Surrogate-model predictions

monoclinic HfO2 (P21/c), complex of interstitial Cu and one O atom in an interstitial position at nearest-neighbour separation
functional: ML-estimated HSE06
energy gain upon Cu_i(+2) + O_i(+1) → Cu_i–O_i(+3): -0.01 eV

bulk 2H-WSe2, nearest-neighbour pair of an extra Li atom between lattice sites and Ta substituting for W
functional: ML-predicted HSE06
E_B (neutral): 1.86 eV

baddeleyite (ZrO2), Ba on Zr's site next to Be on Zr's site
functional: ML-predicted HSE06
binding energy (positive if they attract) (Ba_Zr(0) + Be_Zr(-2) → Ba_Zr–Be_Zr(-2)): 2.25 eV

cubic BAs (F-43m), Be on B's site next to Lu on B's site
functional: ML-HSE06
E_B (neutral): 0.32 eV

InGaZnO4 (P2/m), Sc on the Ga site paired with substitutional Se on the O sublattice, an ordered alloy
functional: ML-estimated HSE06
remark: shallow levels aren't counted
(+1/0) level measured from the valence band maximum: 1.01 eV

α-quartz SiO2 (P3221), 1NN complex of the Be_Si substitutional defect with the C_O substitutional defect
functional: ML-HSE06
remark: shallow levels aren't counted
thermodynamic 0/-1 level above the valence band: 4.85 eV

MgO (Fm-3m), B(Mg) diffusing via V(Mg) carrying total charge -1, rock-salt
functional: surrogate HSE06
kinetic barrier to long-range diffusion: 2.14 eV

diamond-cubic Ge (Fd-3m), first-neighbour pair formed by interstitial Cu and P occupying one Ge site
functional: ML-HSE06
binding energy (positive if they attract) (P_Ge(+1) + Cu_i(+1) + 2 e⁻ → P_Ge–Cu_i(0)): 0.12 eV

wurtzite GaN, P at a site normally held by N next to a single N atom replacing Ga
functional: surrogate HSE06
remark: shallow levels aren't counted
+2/+1 thermodynamic level (from VBM): 0.83 eV

orthorhombic Si2N2O, single F atom replacing N directly beside the La-on-Si substitution
functional: estimated HSE06
pair binding energy for a Fermi level at mid-gap: 2.4 eV

4H-SiC, Be on C's site next to Cu on Si's site
functional: estimated HSE06
binding energy with pair and constituents neutral: 2.25 eV

corundum (Al2O3), nearest-neighbour pair of one W atom in place of a host Al atom and Sn occupying one Al site
functional: ML-HSE06
binding energy in the neutral charge state: 0.86 eV